Neural-network predictions for possibly hypothetical materials (not simulated directly):

## MnNiRh4Mg2 (space group Pm, No. 6)
ML-r2SCAN results
ΔHf: -0.34 eV/atom

## cupric selenate (110) (space group Pnma, No. 62), from the bulk band edges
ML-HSE06 results
VBM depth below vacuum: 9.30 eV

## CaEu2Mg3H4F8 (space group P2_12_12_1, No. 19)
ML-r2SCAN results
average lattice thermal conductivity κL at 300 K without isotope scattering (Boltzmann transport equation, r2SCAN): 2.22 W/(m·K)

## MgRh2Mn2O8 (space group Imm2, No. 44)
ML-r2SCAN+U results
G: 59 GPa

## La10Y6MgRu3 (space group P-6m2, No. 187)
ML-r2SCAN results
electrical resistivity at 300 K: 232 uOhm cm

## NaBr(100) [Fm-3m] grown on SnO(001) [P4/nmm]
ML-r2SCAN+rVV10 results
remark: this method failed a lab check
separation work: 0.20 J m⁻²

## Ba3Ca2MgCr6O24 (space group P1, No. 1)
ML-HSE06 results
high-frequency relative permittivity: 3.18

## C13H22O (space group P2_1, No. 4)
ML-r2SCAN results
total (electronic + ionic) dielectric constant: 3.62

## SrAs2O4 (space group Fd-3m, No. 227)
ML-r2SCAN results
high-frequency relative permittivity: 3.22

## Sr3O2(SO4) (space group Cmc2_1, No. 36)
ML-r2SCAN results
predicted band-gap energy: 2.90 eV

## Zr5Si3 on diamond(111)
ML-r2SCAN with HSE06 band edges results
remark: this method failed a lab check
Schottky barrier to the conduction band: 4.05 eV

## BaBi2Fe2O7 (space group R32, No. 155)
ML-r2SCAN results
G: 14.5 GPa